Approximate values from a learned model (not calculations):

Calculations on ZrW2 on BP(001) with ML-r²SCAN yield an areal energy density of the interface of 0.91 J m-2.
With ML-r²SCAN, we obtain for a film of Nb₃Pt on SiGe(110) an areal energy density of the interface of 0.48 J m-2.
With ML-r²SCAN, we obtain for a film of CoSi on AlGaN₂(0001) an areal energy density of the interface of 2.00 J m-2.
Calculations on a film of Hf₅Ge₃ on β-Ga₂O₃(010) with ML-r²SCAN yield an areal energy density of the interface of -1.02 J m-2.
Calculations on a film of VPd₂ on AlGaN₂(0001) with ML-r²SCAN yield an areal energy density of the interface of 1.47 J m-2.
Calculations on a film of RhPb₂ on Cd₂SeTe(001) with ML-r²SCAN yield an areal energy density of the interface of 0.37 J m-2.
With ML-r²SCAN, we obtain for a film of Cr on β-Ga₂O₃(001) an areal energy density of the interface of 1.83 J m-2.
Calculations on a film of Mo₂S₃ on AlP(110) with ML-r²SCAN yield an areal energy density of the interface of 0.79 J m-2.
Calculations on a film of IrSn₂ on O-terminated diamond(111) with ML-r²SCAN yield an areal energy density of the interface of -1.84 J m-2.
Calculations on CaSi on ZnO(0001) with ML-r²SCAN yield an areal energy density of the interface of -3.49 J m-2.
With ML-r²SCAN, we obtain for a film of Ta₂C on Si(100) an areal energy density of the interface of 1.34 J m-2.
With ML-r²SCAN, we obtain for Na on ZnO(000-1) an areal energy density of the interface of -0.59 J m-2.